Machine-learning estimates, not calculations

We ran surrogate r2SCAN+rVV10 on cubic MgAl$_2$O$_4$(100) grown on monoclinic Ga$_2$Se$_3$(010) and found that its interface separation energy is 1.42 J m-2. When orthorhombic V$_6$Si$_5$(110) grown on tetragonal Ba$_4$As$_2$O(110) is calculated with surrogate r2SCAN+rVV10 (remark: this method failed a lab check: work of separation), the interface separation energy is 1.22 J m-2. We ran surrogate r2SCAN+rVV10 on orthorhombic Cu$_3$Ge(001) grown on tetragonal NbP(001) and found that its interface separation energy is 3.54 J m-2. When cubic Laves phase NdPt$_2$(110) grown on orthorhombic Gd$_3$NbO$_7$(100) is calculated with surrogate r2SCAN+rVV10 (remark: this method failed a lab check: work of separation), the interface separation energy is 2.24 J m-2. We ran surrogate r2SCAN+rVV10 on orthorhombic Sb$_2$Se$_3$(101) grown on perovskite KTaO$_3$(110) and found that its interface separation energy is 0.53 J m-2. When P63/mmc PtSn(10-10) on Fm-3m VN(100) is calculated with surrogate r2SCAN+rVV10, the interface separation energy is 1.06 J m-2. When cubic Ir(110) grown on t-HfO$_2$(001) is calculated with surrogate r2SCAN+rVV10 (remark: this method failed a lab check: work of separation), the interface separation energy is 1.74 J m-2. When cubic Mo$_3$Si(110) grown on monoclinic HfS$_3$(001) is calculated with surrogate r2SCAN+rVV10 (remark: this method failed a lab check: work of separation), the interface separation energy is 2.93 J m-2. When Fm-3m Ac(100) on Pm-3m TmIn3(100) is calculated with surrogate r2SCAN+rVV10, the interface separation energy is 1.92 J m-2. When rhombohedral IrF$_3$(0001) grown on α-GaF$_3$(0001) is calculated with surrogate r2SCAN+rVV10, the interface separation energy is 2.89 J m-2. We ran surrogate r2SCAN+rVV10 on C49 HfGe$_2$(010) grown on monoclinic In$_6$S$_7$(001) (remark: this method failed a lab check: work of separation) and found that its interface separation energy is 1.42 J m-2. When cubic YbHg(100) grown on cubic TiRu(111) is calculated with surrogate r2SCAN+rVV10, the interface separation energy is 2.97 J m-2. When fcc Cu(100) grown on hexagonal PbI$_2$(0001) is calculated with surrogate r2SCAN+rVV10 (remark: this method failed a lab check: work of separation), the interface separation energy is 0.43 J m-2. We ran surrogate r2SCAN+rVV10 on tetragonal HfH$_2$(112) grown on orthorhombic KAuO$_2$(011) (remark: this method failed a lab check: work of separation) and found that its interface separation energy is 2.18 J m-2. We ran surrogate r2SCAN+rVV10 on cubic ZrRh$_3$(100) grown on cubic YN(100) (remark: this method failed a lab check: work of separation) and found that its interface separation energy is 2.2 J m-2. When orthorhombic NiGe(001) grown on fcc Cu(110) is calculated with surrogate r2SCAN+rVV10, the interface separation energy is 3.04 J m-2. We ran surrogate r2SCAN+rVV10 on orthorhombic perovskite SrNbO$_3$(100) grown on orthorhombic Nb$_3$B$_4$(001) and found that its interface separation energy is 2.94 J m-2. When cubic Li$_2$Te(111) grown on tetragonal K$_2$PdCl$_4$(111) is calculated with surrogate r2SCAN+rVV10, the interface separation energy is 0.3 J m-2. We ran surrogate r2SCAN+rVV10 on I41/a CaMoO4(001) on P-3m1 Rb2PtC2(10-10) and found that its interface separation energy is 0.48 J m-2. We ran surrogate r2SCAN+rVV10 on hexagonal YCu$_5$(0001) grown on trigonal Ti$_2$O(0001) and found that its interface separation energy is 4.24 J m-2. When Ba(110) on Nb2O5(110) (B-type pentoxide structure) is calculated with surrogate r2SCAN+rVV10 (remark: this method failed a lab check: a work of adhesion's change between two substrates), the work of interfacial separation per unit area is 2.16 J m-2. We ran surrogate r2SCAN+rVV10 on L12 VRh$_3$(100) grown on cubic Rb$_3$AuO(100) (remark: this method failed a lab check: work of separation) and found that its interface separation energy is 1.22 J m-2. When perovskite Ti$_3$AlN(110) grown on orthorhombic KO(110) is calculated with surrogate r2SCAN+rVV10 (remark: this method failed a lab check: work of separation), the interface separation energy is 3.3 J m-2. We ran surrogate r2SCAN+rVV10 on tetragonal CuAl$_2$(101) grown on cubic Xe(111) (remark: this method failed a lab check: work of separation) and found that its interface separation energy is 0.19 J m-2. When orthorhombic Y$_3$Ge$_4$(001) grown on body-centered cubic Mo(110) is calculated with surrogate r2SCAN+rVV10, the interface separation energy is 3.26 J m-2. We ran surrogate r2SCAN+rVV10 on cubic PrH$_2$(111) grown on cubic BaO(100) (remark: this method failed a lab check: work of separation) and found that its interface separation energy is 0.51 J m-2. We ran surrogate r2SCAN+rVV10 on hexagonal La(0001) grown on orthorhombic ScSi(010) and found that its interface separation energy is 1.88 J m-2. We ran surrogate r2SCAN+rVV10 on I4/mmm Sr3Ti2O7(001) on I4/mcm KN3(001) and found that its interface separation energy is 0.32 J m-2. When face-centered cubic Au(100) grown on tetragonal KGa$_3$(112) is calculated with surrogate r2SCAN+rVV10 (remark: this method failed a lab check: work of separation), the interface separation energy is 2.03 J m-2. When face-centered cubic Ag(100) grown on orthorhombic SrSi$_6$N$_8$(010) is calculated with surrogate r2SCAN+rVV10 (remark: this method failed a lab check: work of separation), the interface separation energy is 1.17 J m-2. We ran surrogate r2SCAN+rVV10 on cubic Laves phase MgCu$_2$(110) grown on monoclinic As$_2$S$_3$(010) (remark: this method failed a lab check: work of separation) and found that its interface separation energy is 1.41 J m-2. We ran surrogate r2SCAN+rVV10 on orthorhombic Ba$_3$P$_4$(010) grown on hexagonal K$_3$Sb(10-11) and found that its interface separation energy is 0.56 J m-2.